Machine-learning estimates, not calculations

Calculations on Ti diffusing interstitially in hexagonal SiC [P6_3mc, No. 186] (4H, q=+1) with ML-predicted r²SCAN yield a migration barrier of 2.79 eV.
Calculations on Ba diffusing interstitially in Si (q=+2) with ML-r²SCAN yield a migration barrier of 1.37 eV.
Calculations on Al diffusing interstitially in indium phosphide InP (q=+3) with ML-predicted r²SCAN yield a migration barrier of 1.47 eV.
Calculations on Ni diffusing interstitially in cubic SiGe [F-43m, No. 216] (ordered zinc-blende, q=0) with surrogate r²SCAN yield a migration barrier of 0.48 eV.
With ML-r²SCAN, we obtain for W migration by the interstitial mechanism in LiTaO3 [R3c] (rhombohedral, charge +2) a migration barrier of 2.05 eV.
Calculations on diffusion of the Si_Ga-V_Ga complex in gallium antimonide GaSb (q=-2) with ML-predicted HSE yield a migration barrier of 1.93 eV.
Calculations on Sn diffusing interstitially in rhombohedral lanthanum aluminum oxide LaAlO3 [R-3c, No. 167] (rhombohedral, q=0) with surrogate HSE yield a migration barrier of 1 eV.
Calculations on Ga diffusing interstitially in hexagonal molybdenum sulfide MoS2 [P6_3/mmc, No. 194] (bulk 2H, q=+3) with ML-r²SCAN yield a migration barrier of 1.11 eV.
Calculations on As migration by the vacancy mechanism in Cu [Fm-3m] (fcc, on Cu's site, paired with a vacancy of Cu) with surrogate r²SCAN yield a migration barrier of 0.84 eV.
With ML-HSE, we obtain for Mn diffusing interstitially in tetragonal titanium oxide TiO2 [P4_2/mnm, No. 136] (rutile, q=+2) a migration barrier of 1.17 eV.
With ML-predicted r²SCAN, we obtain for vanadium diffusing interstitially in gallium arsenide GaAs (q=0) a migration barrier of 1.11 eV.
With estimated HSE, we obtain for Y diffusing interstitially in trigonal GeO2 [P3_121, No. 152] (α-quartz, q=+3) a migration barrier of 0.61 eV.
Calculations on Ta diffusing interstitially in zinc selenide ZnSe (q=+3) with ML-predicted HSE yield a migration barrier of 1.39 eV.
With surrogate r²SCAN, we obtain for diffusion of the P_O-V_O complex in magnesium oxide MgO (q=-1) a migration barrier of 4.92 eV.
With estimated r²SCAN, we obtain for B migration by the vacancy mechanism in ZnO [P63mc] (wurtzite, on Zn's site, paired with a vacancy of Zn, charge -1) a migration barrier of 2.03 eV.
With ML-estimated r²SCAN, we obtain for Fe diffusing interstitially in gallium nitride GaN (q=0) a migration barrier of 0.96 eV.
With ML-r²SCAN, we obtain for Mo migration by the interstitial mechanism in BeO [P63mc] (wurtzite, charge +2) a migration barrier of 2.09 eV.
With ML-r²SCAN, we obtain for Be diffusing interstitially in gallium phosphide GaP (q=0) a migration barrier of 0.81 eV.
With ML-estimated r²SCAN, we obtain for As diffusing interstitially in cubic C [Fd-3m, No. 227] (diamond-cubic, q=-1) a migration barrier of 5 eV.
With estimated r²SCAN, we obtain for vanadium migration by the interstitial mechanism in SiO2 [P3221] (α-quartz, charge 0) a migration barrier of 0.81 eV.
With surrogate HSE, we obtain for As migration by the vacancy mechanism in SnO2 [P42/mnm] (rutile, on O's site, paired with a vacancy of O, charge -1) a migration barrier of 3.19 eV.
Calculations on Ta migration by the interstitial mechanism in YOF [R-3m] (rhombohedral, charge 0) with ML-estimated r²SCAN yield a migration barrier of 1.65 eV.
With ML-r²SCAN, we obtain for P diffusing interstitially in hexagonal tungsten sulfide WS2 [P6_3/mmc, No. 194] (bulk 2H, q=+1) a migration barrier of 0.96 eV.
With surrogate r²SCAN, we obtain for La migration by the vacancy mechanism in AlAs [F-43m] (zinc-blende, on Al's site, paired with a vacancy of Al, charge -3) a migration barrier of 2.39 eV.